ML estimates for materials that may not exist

ML-r2SCAN meta-GGA run on tetragonal ZrBe₃Nb₄Co₂Pt₂ in P4mm finished: highest plasma frequency = 3.8 eV
ML-r2SCAN meta-GGA run on ZrNb2Ga2C in Fdd2 finished: resistivity times mean free path along best axis = 21 ×10⁻¹⁶ Ω m²
ML-r2SCAN meta-GGA run on SrTaCu4Al2 in P-6m2 finished: plasmonic quality −ε1/ε2 at 633 nm = 0.0
ML-r2SCAN with HSE06's shift run on melt-quenched amorphous (Si₀.₅₈Ge₀.₃₃Zr₀.₀₉)O₂ (remark: a learned potential made the glass; this method failed a lab check) finished: refractive index at 633 nm = 1.56
ML-r2SCANh run on triclinic nickel vanadium oxide Ni₃V₂O₆ in P1̄ finished: largest atomic moment = 1.7 μB
ML-r2SCAN + spin-orbit coupling run on orthorhombic strontium iron hydride Sr₂FeH₄ in Pnma finished: valence spin splitting = 0.0 meV
ML-r2SCAN+U run on VP5O12 in P-1, at 300 K finished: median free path (heat carriers) = 7 nm
ML-r2SCAN+rVV10 run on tetragonal lanthanum yttrium silver antimonide LaYAg₂Sb₄ in P4mm finished: cohesive energy = 4.0 eV/atom
ML-HSE06 hybrid DFT run on triclinic Si₂₀H₁₂Cd₃Cl₂O₁₂ in P1̄ finished: estimated band gap with spin-orbit coupling = 2.6 eV
ML-r2SCAN meta-GGA run on Ca2Cu(AsO4)2 in C2/m, at 300 K finished: frequency below which heat is carried (90%) = 287 cm-1
ML-r2SCAN meta-GGA run on hexagonal intermetallic TiPdZn in P6₃/mmc finished: Poisson ratio = 0.34
ML-r2SCAN meta-GGA run on InGeNbO6 in P42nm finished: vibrational free energy (600 K) = -31 meV/atom